Predictions of a model fitted to DFT for real and hypothetical materials.

ML-RPBE run on La8Ga17Sb14 in I4cm, (101) surface finished: adsorption energy of H by RPBE = -0.22 eV
ML-r2SCAN run on Sm4HfCu3 in Pmm2, (001) surface finished: adsorption energy of OH by r2SCAN = -2.32 eV